Machine-learning estimates, not calculations

ML-estimated r2SCAN gives C-vacancy-assisted migration of C-site As in 3C-carborundum (2- charge state) a migration barrier of 4.06 eV. estimated r2SCAN predicts that diffusion of interstitial Pd in wurtzite zinc monoxide (3+ charge state) has a migration barrier of 0.93 eV. ML-r2SCAN gives Pd migration by the interstitial mechanism in HfO2 in Pca21 (polar orthorhombic, charge +2) a migration barrier of 2.23 eV.